compound; space group; case; functional; energy of formation [eV]
ZnMo3S4; P-1; neutral Mo vacancy, Mo-rich; ML-r²SCAN; 2.55